According to ML-r2SCAN with HSE06 band edges, O on P's site in InGaP2 (I-42d) (in the growth that favours it most) (remark: further charges may be stable) has an E_form (E_F at midgap) of 1.8 eV.
According to ML-r2SCAN, CuAl2Cr3Se8 (R3m) (at 300 K) has a k_L (no isotope scattering) of 9 W/m·K.
According to ML-r2SCAN, monoclinic Zn3GeP9Rh8 (P2/m, monoclinic) has a Drude plasma energy ħΩ_p of 2.7 eV.
At the ML-r2SCAN level, the (100) face of tetragonal Ir2CuNb (P4/mmm, tetragonal) shows a work function Φ of 4.5 eV.
According to ML-r2SCAN, rhombohedral PtBa4O6 (R-3c, rhombohedral) has an electron effective mass m* of 3 m_0.
At the ML-HSE06 level, Y3Co2Te2 (P-3m1) shows a predicted bandgap energy of 0.0 eV.
According to ML-HSE06 with spin–orbit coupling, the InxAl1−xAs (x = 0.625)–InP1−xSbx (x = 0.1875) heterointerface on AlSb(001) (remark: this method failed a lab check) has a conduction band discontinuity ΔE_c (positive if higher in the second layer) of -0.1 eV.
At the ML-r2SCAN+rVV10 level, amorphous Al45Bi34La21 oxide (remark: a learned potential made the glass) shows an energy of formation ΔE_f of -2.7 eV per atom.
According to ML-r2SCAN+rVV10, the (11-20) face of rhombohedral Mo6TiSe6S2 (R-3, rhombohedral) has a surface energy per unit area of 0.7 J/m^2.
According to ML-r2SCAN with hybrid band edges, amorphous Si0.8Zr0.2O1.71N0.19 on 3C-SiC (remark: a learned potential made the glass; this method failed a lab check) has a conduction-edge offset (insulator relative to the semiconductor) of 3.1 eV.
At the ML-r2SCAN level, melilite-type Be2Nd2GeO7 shows a clamped-ion permittivity ε_∞ computed with the r2SCAN functional of 3.6.
According to ML-PBEsol+U, rhombohedral IrSn6Mg7O18 (R-3c, rhombohedral) has a low-frequency dielectric constant of 11.
At the ML-r2SCAN level, amorphous silicon strontium yttrium oxynitride (Si0.72Sr0.23Y0.05O1.472N0.182) (remark: a learned potential made the glass) shows a per-atom formation energy of -2.8 eV per atom.
At the ML-r2SCAN level, pyrochlore lanthanum zirconate (remark: without LO-TO splitting) shows a highest-frequency Γ mode without LO–TO splitting of 735 1/cm.
According to ML-r2SCAN, monoclinic Au6CoZn5Ti7 (C2/m, monoclinic) has a formation enthalpy of -0.4 eV per atom.
According to ML-DD-RSH-CAM, S replacing N in monoclinic In3Y9As4N8 (Cc, monoclinic) (remark: further charges may be stable) has a trap level E_t − E_v (0/+) of 1.3 eV.